{"compound": "NiKF6", "space_group": "No. 2", "method": "ML-r2SCAN+U", "magnetization [T]": 0.081}